Properties predicted by machine learning (not first-principles results).

We ran ML-r2SCAN on a (111)-oriented surface of iron gallium germanide FeGaGe (space group Fddd, no. 70) and found that its surface energy per unit area is 1.00 J/m2.
When the (010) surface of Ti2MoSn (space group Cmcm) is calculated with ML-r2SCAN, the E_vac − EF is 4.70 eV.
We ran ML-r2SCAN on Y(OH)S (space group P21/m) (remark: without LO-TO splitting) and found that its highest phonon wavenumber at q = 0 (without LO–TO splitting) is 3332 cm⁻¹.
We ran ML-HSE06 on the (010) surface of Y4GeS7 (space group Pmn21) (from the bulk band edges) and found that its ionization potential is 5.66 eV.
When CrHoO10Si2Ti (space group P-1, no. 2) is calculated with ML-r²SCAN+U+rVV10, the shear modulus G is 66 GPa.
We ran ML-r²SCAN with hybrid band edges on amorphous Tm0.5Zn0.5O0.91P0.23 on GaN (remark: a learned potential made the glass; this method failed a lab check; 4f levels left out) and found that its Ec(Tm0.5Zn0.5O0.91P0.23) - Ec(GaN) is 0.69 eV.
We ran ML-r2SCAN on the iron aluminum germanide Fe3Al3Ge4 (space group Im-3m, no. 229) and found that its plasma frequency ωp is 2.35 eV.
We ran ML-HSE06 on Y5Hf6Zr4Sb6P9 (space group P3) and found that its estimated band gap Eg is 0.00 eV.
When melt-quenched amorphous (Al2O3)0.222(HfO2)0.389(B2O3)0.167(CaO)0.222 is calculated with ML-r²SCAN with HSE06's shift (remark: a learned potential made the glass; this method failed a lab check), the estimated Tauc gap is 5.99 eV.
When a scandium borate(10-11) slab (space group R32, no. 155) (from the bulk band edges) is calculated with ML-r2SCAN, the ionization potential is 7.60 eV.
When melt-quenched amorphous La0.88Al0.12O0.965N0.357 is calculated with ML-r²SCAN+rVV10 (remark: a learned potential made the glass), the formation energy E_f is -2.96 eV per atom.
We ran ML-r²SCAN on a learned potential's paths on N_i diffusion in tantalum dinitride (space group I4_1/amd, no. 141) (path: the easiest) and found that its migration energy barrier is 0.85 eV.